Predictions of a model fitted to DFT for known or invented materials (not calculations).

ML-r2SCAN meta-GGA run on Sr3Si6N10 (space group C2/c) finished: distance to the next conduction band = 0.2 eV